Task: estimate the ML-r2SCAN+rVV10 result for Pt3TeO3 (space group No. 148).
Answer: largest gap in the vibrational density of states (VDOS) 98 cm⁻¹